Estimated by a model fitted to DFT

Task: estimate the estimated HSE06 result for migration of the As interstitial in zircon-type HfSiO₄ (singly positive).
Answer: migration barrier 0.73 eV

Task: estimate the estimated r2SCAN result for migration of the S_O–v_O pair in rhombohedral LiTaO₃ (doubly positive).
Answer: migration barrier 2.1 eV

Task: estimate the surrogate r2SCAN result for Ni migration by the interstitial mechanism in ZnS (space group F-43m) (zinc-blende, charge +2).
Answer: migration barrier 0.7 eV

Q: What does ML-estimated HSE06 give for migration of the Br interstitial in zinc blende BAs (singly positive)?
A: The migration barrier is 1.84 eV.

Q: What does ML-predicted r2SCAN give for migration of the C interstitial in orthorhombic Si₂N₂O (doubly negative)?
A: The migration barrier is 1.9 eV.

Q: What does ML-r2SCAN give for migration of the N interstitial in zinc blende InP (singly negative)?
A: The migration barrier is 1.43 eV.

Q: What does ML-predicted r2SCAN give for migration of the P interstitial in 3C-SiC (triply positive)?
A: The migration barrier is 2.41 eV.

Q: What does estimated HSE06 give for C migration by the interstitial mechanism in ZnSe (space group F-43m) (zinc-blende, charge 0)?
A: The migration barrier is 1.13 eV.